Estimates, from a fitted model

# ML-estimated highest phonon frequency [cm⁻¹]; ML-estimated thermal conductivity [W/m·K]; ML-estimated volume per atom [Å³ per atom]
CoGe(InO3)2, 740 4.88 11.58
Br$_{29}$Rb$_{11}$Tl$_6$, 186 0.430 36.1
NdSi3Ni3N7, 1006 6.0 10.99
Er$_{0.95}$Y$_{0.05}$, 136 9.2 30.6
Mg$_{0.77}$Ca$_{0.23}$O, 549 11.8 10.42
AuBiS$_4$, 432 1.50 23.2
HgS$_{0.96}$Se$_{0.04}$, 314 0.75 24.5
TlAg(CAs)2, 1291 2.57 23.2
Hf$_{0.4}$Zr$_{0.6}$SiO$_4$, 1027 9.9 10.94
SrSm2NiO5, 732 2.37 13.68
O$_{11}$Ru$_2$Se$_4$TiY$_6$, 693 2.32 15.13
B$_8$Eu$_2$Fe$_6$O$_{27}$W, 1334 5.2 10.19
KO$_8$SmW$_2$, 924 2.64 13.59
K$_{0.04}$Cs$_{1.96}$H$_{0.94}$, 420 3.45 51.8